Machine-learning estimates, not calculations

* hexagonal Ru(10-11) grown on orthorhombic Ca2Ge(100): ML-predicted r2SCAN+rVV10 (remark: this method failed a lab check: work of separation) work of separation 1.93 J/m²
* cubic SrHg(100) grown on cubic Li2Te(111): ML-predicted r2SCAN+rVV10 (remark: this method failed a lab check: work of separation) work of separation 0.66 J/m²
* Fm-3m NbC(100) on R-3m Bi4Se3(0001): ML-predicted r2SCAN+rVV10 work of separation 0.71 J/m²
* rhombohedral Sb(0001) grown on tetragonal Bi2O2Se(101): ML-predicted r2SCAN+rVV10 (remark: this method failed a lab check: work of separation) work of separation 0.33 J/m²
* tetragonal PdHg(111) grown on CrB-type NiB(010): ML-predicted r2SCAN+rVV10 work of separation 2.62 J/m²
* cubic KCl(100) grown on hexagonal MoS2(0001): ML-predicted r2SCAN+rVV10 work of separation 0.23 J/m²
* hexagonal Sc5Si3(10-10) grown on orthorhombic Ir2Si(100): ML-predicted r2SCAN+rVV10 work of separation 5.11 J/m²
* tetragonal InGaSb2(100) [zincblende (110)] grown on tetragonal CaO2(001): ML-predicted r2SCAN+rVV10 work of separation 1.28 J/m²
* Ni(001) on a delafossite-structured PtCoO2(11−20) substrate: ML-predicted r2SCAN+rVV10 (remark: this method has passed no lab check, and failed one on pairs that react) work of separation 3.15 J/m²
* cubic RuAl(110) grown on cubic ZnSe2(110): ML-predicted r2SCAN+rVV10 (remark: this method failed a lab check: work of separation) work of separation 2.45 J/m²
* hexagonal CuS(0001) grown on tetragonal CaO2(001): ML-predicted r2SCAN+rVV10 (remark: this method failed a lab check: work of separation) work of separation 0.72 J/m²
* Pm-3m TmTl(110) on Fd-3m LiGa(111): ML-predicted r2SCAN+rVV10 work of separation 1.3 J/m²
* hexagonal NbSe2(0001) grown on antiferroelectric PbZrO3(011): ML-predicted r2SCAN+rVV10 (remark: this method failed a lab check: work of separation) work of separation 0.35 J/m²
* Al(111) on WC-ended W2C(110) (ζ-Fe2N structure): ML-predicted r2SCAN+rVV10 (remark: this method has passed no lab check, and failed one on pairs that react) work of separation 3.42 J/m²
* C2/c LaNbO4(010) on P42/mnm ZnF2(100): ML-predicted r2SCAN+rVV10 work of separation 0.82 J/m²
* cubic KZnF3(110) grown on 3R-CuCrO2(1-102): ML-predicted r2SCAN+rVV10 work of separation 1.01 J/m²
* hexagonal ZnS(10-10) [4H polytype] grown on orthorhombic BaZnF4(010): ML-predicted r2SCAN+rVV10 work of separation 0.48 J/m²
* hexagonal Zn(0001) grown on cubic SrTl(110): ML-predicted r2SCAN+rVV10 work of separation 1.32 J/m²
* cubic SrMg(110) grown on tetragonal Sn(100): ML-predicted r2SCAN+rVV10 work of separation 1.49 J/m²
* Sb(0001) on HfN(110) (rock salt structure): ML-predicted r2SCAN+rVV10 (remark: this method has passed no lab check, and failed one on pairs that react) work of separation 1.55 J/m²
* hexagonal AuSn(0001) grown on β-Co(100): ML-predicted r2SCAN+rVV10 work of separation 2.82 J/m²
* orthorhombic BaPd(111) grown on orthorhombic CuTe(001): ML-predicted r2SCAN+rVV10 work of separation 0.96 J/m²
* face-centered cubic Al(100) grown on tetragonal LaCuOS(101): ML-predicted r2SCAN+rVV10 (remark: this method failed a lab check: work of separation) work of separation 1.09 J/m²
* orthorhombic Cu3Sn(021) grown on tetragonal GeO2(101): ML-predicted r2SCAN+rVV10 (remark: this method failed a lab check: work of separation) work of separation 1.03 J/m²